Cs4Ti3S14 [Pmmm] | ML-r2SCAN+SOC | valence-band spin splitting 0.0 meV
Sr5GeBi2 [Pnma] | ML-r2SCAN+SOC | valence-band spin splitting 0.0 meV
Li2TcBr6 [R-3] | ML-r2SCAN+SOC | valence-band spin splitting 0.0 meV
C10H12Br2O2 [P-1] | ML-r2SCAN+SOC | valence-band spin splitting 0.0 meV
MgSi3 [I-43m] | ML-r2SCAN+SOC | valence-band spin splitting 0.0 meV
ordered Ba3RaSi0.5Ge1.5Se6S2 [P21/m] | ML-r2SCAN+SOC | valence-band spin splitting 0.0 meV
LaAlSe2 [P21/m] | ML-r2SCAN+SOC | valence-band spin splitting 0.0 meV
Ba6P3HF2 [P-3m1] | ML-r2SCAN+SOC | valence-band spin splitting 0.0 meV
Sr3Ni3S2O12 [C2/m] | ML-r2SCAN+SOC | valence-band spin splitting 0.0 meV
C8H6Br3NO [P-1] | ML-r2SCAN+SOC | valence-band spin splitting 0.0 meV
Sb2TeP4W2O24 [P-1] | ML-r2SCAN+SOC | valence-band spin splitting 0.0 meV
ordered AgGaSe1.5Te0.5 [C2] | ML-r2SCAN+SOC | valence-band spin splitting 27.4 meV
Rb5BiMo4O16 [C2/c] | ML-r2SCAN+SOC | valence-band spin splitting 0.0 meV
Ba3TaN3F2 [P63cm] | ML-r2SCAN+SOC | valence-band spin splitting 0.6 meV
Cs3AlS2O6(AsO4)2 [P-1] | ML-r2SCAN+SOC | valence-band spin splitting 0.0 meV
Li3Mn2AtO6 [C2/m] | ML-r2SCAN+SOC | valence-band spin splitting 0.0 meV
NF3 [Pnma] | ML-r2SCAN+SOC | valence-band spin splitting 0.0 meV
Rb2Mn(SeO3)2 [R-3m] | ML-r2SCAN+SOC | valence-band spin splitting 0.0 meV
Y3Ag3HfS8 [R-3m] | ML-r2SCAN+SOC | valence-band spin splitting 0.0 meV
SrYCuTe2S [Cmcm] | ML-r2SCAN+SOC | valence-band spin splitting 0.0 meV
MgCd2Se3 [Cc] | ML-r2SCAN+SOC | valence-band spin splitting 0.0 meV
Rb2Br3O6 [Cmc21] | ML-r2SCAN+SOC | valence-band spin splitting 3.6 meV
Sr3Al5Bi3O15 [Pnma] | ML-r2SCAN+SOC | valence-band spin splitting 0.0 meV
SmBi3Te7As2 [P21/m] | ML-r2SCAN+SOC | valence-band spin splitting 0.0 meV